These calculated values have been blurred a little, so none is exact

1. polar orthorhombic HfO2, nearest-neighbour pair of Al occupying one Hf site and substitutional La on the Hf site: approximate HSE06 binding energy at E_F = the conduction band's bottom -0.18 eV